Surrogate-model predictions

## nickel(001) bonded to hafnium monosilicide (210)
estimated r2SCAN+rVV10 results
remark: this method has passed no lab check, and failed one on pairs that react
work of separation: 4.18 J/m²

## barium stannate (110) on top of tetragonal barium titanate (110)
estimated r2SCAN+rVV10 results
work of separation: 3.24 J/m²

## barium antimonate (11-20) on top of hexagonal molybdenum ditelluride (0001)
estimated r2SCAN+rVV10 results
work of separation: 0.3 J/m²

## NiSi3P4(102) on top of LiTa3O8(110)
estimated r2SCAN+rVV10 results
work of separation: 0.36 J/m²